ML estimates

According to ML-r²SCAN+rVV10, AlAsTe [Pnma] has a vibrational free energy F_vib at T = 200 K of 7.4 meV/atom. According to ML-r²SCAN, KSmO₂ [R3̄m] has a vibrational free energy F_vib at T = 200 K of 28.9 meV/atom. According to ML-r²SCAN, VSb₃ [I4/mmm] has a vibrational free energy F_vib at T = 200 K of -4.8 meV/atom. At the ML-r²SCAN+U level, Ca4Ti4Te11 [R-3m] shows a vibrational free energy F_vib at T = 200 K of -9.2 meV/atom. According to ML-r²SCAN, Zr₂O₃(OH)₂ [P2₁/c] has a vibrational free energy F_vib at T = 200 K of 114.5 meV/atom. At the ML-r²SCAN+rVV10 level, Mg3In2S6 [I4/mmm] shows a vibrational free energy F_vib at T = 200 K of 19.7 meV/atom. At the ML-r²SCAN level, Li₃YBi₂S₆ [P1̄] shows a vibrational free energy F_vib at T = 200 K of 9.5 meV/atom. At the ML-r²SCAN+rVV10 level, Cs2HgCl4 [P21212] shows a vibrational free energy F_vib at T = 200 K of -28.1 meV/atom. According to ML-r²SCAN, KZnYS3 [P21/c] has a vibrational free energy F_vib at T = 200 K of 11.0 meV/atom. According to ML-r²SCAN+rVV10, Ca3Pb4S7 [R3] has a vibrational free energy F_vib at T = 200 K of -2.9 meV/atom. At the ML-r²SCAN level, CaBeS₂ [Cm] shows a vibrational free energy F_vib at T = 200 K of 39.0 meV/atom. At the ML-r²SCAN level, Ba₈Y₂P₂Pd₂O₁₃ [R3̄] shows a vibrational free energy F_vib at T = 200 K of 30.1 meV/atom. At the ML-r²SCAN level, griceite (lithium fluoride) shows a vibrational free energy F_vib at T = 200 K of 55.1 meV/atom. At the ML-r²SCAN level, Sc₂O₂Te [I4/mmm] shows a vibrational free energy F_vib at T = 200 K of 38.0 meV/atom. According to ML-r²SCAN+rVV10, BaSrZnAs₂ [Cmc2₁] has a vibrational free energy F_vib at T = 200 K of -9.6 meV/atom. According to ML-r²SCAN+rVV10, Cs₂SeI₆ [Fm3̄m] has a vibrational free energy F_vib at T = 200 K of -42.0 meV/atom. At the ML-r²SCAN level, Sb2O5 [Pbam] shows a vibrational free energy F_vib at T = 200 K of 67.1 meV/atom. According to ML-r²SCAN, Ba₂Mg₃O₅ [Cmcm] has a vibrational free energy F_vib at T = 200 K of 44.1 meV/atom. At the ML-r²SCAN+rVV10 level, AgIn₃Sb₂Te₂ [P4̄m2] shows a vibrational free energy F_vib at T = 200 K of -20.6 meV/atom. At the ML-r²SCAN level, Ba8SnGe3Se6 [P21/m] shows a vibrational free energy F_vib at T = 200 K of -21.0 meV/atom. At the ML-r²SCAN+rVV10 level, Ba₂Ag₂AsSb [P6̄m2] shows a vibrational free energy F_vib at T = 200 K of -22.3 meV/atom. At the ML-r²SCAN level, Mn2SnS4 [P4122] shows a vibrational free energy F_vib at T = 200 K of 16.4 meV/atom. At the ML-r²SCAN+U+rVV10 level, Rb₃Bi₂Cl₉ [P6₃/mmc] shows a vibrational free energy F_vib at T = 200 K of -24.2 meV/atom. At the ML-r²SCAN+rVV10 level, Ca2MgAs2 [Cmc21] shows a vibrational free energy F_vib at T = 200 K of 10.7 meV/atom.